Q: What does ML-DFT (r2SCAN) give for a neutral S vacancy in Np5GeS5 (C2/m, #12)?
A: The total magnetic moment change ΔM upon vacancy formation is 1.115 μB.

Q: What does ML-DFT (r2SCAN) give for a neutral N vacancy in Mo2Nb3N (P4132, #213)?
A: The total magnetic moment change ΔM upon vacancy formation is -0.001 μB.

Task: estimate the ML-r²SCAN+rVV10 result for a neutral Cu vacancy in InCu6P3 (P3m1, #156).
Answer: total magnetic moment change ΔM upon vacancy formation 0.002 μB

Q: What does ML-r²SCAN+rVV10 give for a neutral Te vacancy in BaLa2Te4 (P21)?
A: The total magnetic moment change ΔM upon vacancy formation is 0.009 μB.